monoclinic CoOsSiP₇ [#7] / ML-r2SCAN meta-GGA / hole effective mass m_h*: 0.8 m_0
K3IrF7 [P63mc] / ML-r2SCAN meta-GGA / hole effective mass m_h*: 19 m_0
triclinic MgIn₂(BO₃)₂ [#2] / ML-r2SCAN meta-GGA / hole effective mass m_h*: 2.2 m_0
monoclinic Ba₆Ca₄La₆Mg₅Si₉O₄₂ [#10] / ML-r2SCAN meta-GGA / hole effective mass m_h*: 5 m_0
triclinic Sr₄LaInS₈ [#2] / ML-r2SCAN+rVV10 / hole effective mass m_h*: 3.2 m_0
monoclinic HgMn₂Se₃ [#9] / ML-r2SCAN+rVV10 / hole effective mass m_h*: 1.3 m_0
H2CeTe3O12 [R-3m] / ML-r2SCAN meta-GGA / hole effective mass m_h*: 4 m_0
monoclinic Sr₃ZrSi₂O₉ [#14] / ML-r2SCAN meta-GGA / hole effective mass m_h*: 7 m_0
orthorhombic Y₂Zn₂O₅ [#62] / ML-r2SCAN meta-GGA / hole effective mass m_h*: 1.3 m_0
monoclinic BiBO₃ (bismuth orthoborate) [#11] / ML-r2SCAN meta-GGA / hole effective mass m_h*: 1.2 m_0
FrK2Sc(PO4)2 [P-3m1] / ML-r2SCAN meta-GGA / hole effective mass m_h*: 4 m_0
rhombohedral Li₂HgCl₄ [#148] / ML-r2SCAN+rVV10 / hole effective mass m_h*: 4 m_0
orthorhombic Mo₃OS₅ [#18] / ML-r2SCAN meta-GGA / hole effective mass m_h*: 1.4 m_0
trigonal CsTlHfF₆ [#163] / ML-r2SCAN meta-GGA / hole effective mass m_h*: 5 m_0
KTbP4O12 [P21] / ML-r2SCAN meta-GGA / hole effective mass m_h*: 14 m_0
rhombohedral Na₂BiInBr₆ [#146] / ML-r2SCAN+rVV10 / hole effective mass m_h*: 1.1 m_0
trigonal In₂ICl₉ [#150] / ML-r2SCAN meta-GGA / hole effective mass m_h*: 12 m_0
tetragonal CsBC₂O₆ [#122] / ML-r2SCAN meta-GGA / hole effective mass m_h*: 12 m_0
orthorhombic EuMgH₄ [#36] / ML-r2SCAN meta-GGA / hole effective mass m_h*: 7 m_0
monoclinic CsK₃Ag₂As₂ [#6] / ML-r2SCAN+rVV10 / hole effective mass m_h*: 3 m_0
monoclinic Ba₃Sr₃Sc₂Al₄O₁₅ [#5] / ML-r2SCAN meta-GGA / hole effective mass m_h*: 5 m_0
PtYBSe3 [C2] / ML-r2SCAN+rVV10 / hole effective mass m_h*: 0.8 m_0
monoclinic Ga₂Se₅ [#15] / ML-r2SCAN+rVV10 / hole effective mass m_h*: 1.3 m_0
trigonal V₂Ga₄Pb₂O₁₃ [#147] / ML-r2SCAN meta-GGA / hole effective mass m_h*: 3 m_0
trigonal TlMnSbCl₆ [#149] / ML-r2SCAN+U+rVV10 / hole effective mass m_h*: 2.4 m_0
Ag4TiO4 [Cmcm] / ML-r2SCAN meta-GGA / hole effective mass m_h*: 1.7 m_0
monoclinic Sr₂GeSiAs₄ [#15] / ML-r2SCAN meta-GGA / hole effective mass m_h*: 0.6 m_0
Na2Hg(SO4)2·2H2O [P-1] / ML-r2SCAN+U / hole effective mass m_h*: 5 m_0
Ca4O3S [P4/mmm] / ML-r2SCAN+rVV10 / hole effective mass m_h*: 1.2 m_0
monoclinic C₄H₂O₄Ba [#14] / ML-r2SCAN+rVV10 / hole effective mass m_h*: 7 m_0
monoclinic Ca₄BiHSeN₄ [#11] / ML-r2SCAN+rVV10 / hole effective mass m_h*: 1.2 m_0
orthorhombic K₂Li₂U₃P₂Se₅O₉ [#26] / ML-r2SCAN meta-GGA / hole effective mass m_h*: 6 m_0